Estimated by a model fitted to DFT

When Fe_Hf + V_Hf complex, q = 0 in HfO2 in Pca21 (polar orthorhombic) is calculated with surrogate r2SCAN, the hopping barrier for long-range diffusion is 2.86 eV. When Ga_i in charge state +1 in zinc-blende ZnS is calculated with surrogate r2SCAN, the migration enthalpy is 0.98 eV. We ran surrogate r2SCAN on Co_N–V_N pair in WC-type TaN and found that its migration energy is 4.7 eV. We ran estimated r2SCAN on Ta_C bound to a nearest-neighbour C vacancy in TiC in Fm-3m (rock-salt) and found that its kinetic barrier to long-range diffusion is 4.98 eV. We ran ML-estimated HSE06 on I interstitial in the -1 charge state in SiGe, ordered as zinc blende (the real alloy is random) and found that its hopping barrier for long-range diffusion is 1.5 eV. When O_Ni with a neighbouring V_Ni in NiSi2 in Fm-3m (fluorite-type) is calculated with ML-r2SCAN, the diffusion barrier is 2.87 eV. We ran ML-r2SCAN on vacancy-mediated N diffusion in CdTe in F-43m (zinc-blende, on Te's site, paired with a vacancy of Te, charge +1) and found that its kinetic barrier to long-range diffusion is 1.48 eV. We ran estimated r2SCAN on migration of interstitial Al in Si2N2O in Cmc21 (orthorhombic, charge -1) and found that its kinetic barrier to long-range diffusion is 1.41 eV. When Au interstitial carrying total charge -1 in InP (zinc-blende) is calculated with ML-estimated r2SCAN, the migration energy is 0.71 eV. When carbon hopping via vacancies in GeO2 in P42/mnm (rutile, on O's site, paired with a vacancy of O, charge 0) is calculated with ML-HSE06, the energy barrier for diffusion (excluding formation) is 2.9 eV. We ran ML-r2SCAN on tantalum migration by the interstitial mechanism in TiO2 in P42/mnm (rutile, charge +5) and found that its migration barrier is 1.37 eV. When interstitial Si atoms with charge 0 in monoclinic ZrO2 is calculated with ML-estimated HSE06, the rate-limiting migration barrier is 2.23 eV. When Cr atom at an interstitial site, q = +2 in C (diamond-cubic) is calculated with ML-estimated r2SCAN, the rate-limiting migration barrier is 2.47 eV. When diffusing I interstitials in charge state +1 in ZnTe in F-43m (zinc-blende) is calculated with ML-predicted HSE06, the migration enthalpy is 0.99 eV. When migration of interstitial Co in Ga2O3 in C2/m (β-phase, charge +2) is calculated with ML-HSE06, the migration enthalpy is 0.39 eV. When interstitial N with charge -3 in SrTiO3 in I4/mcm (tetragonal) is calculated with surrogate r2SCAN, the activation energy for migration is 1.6 eV.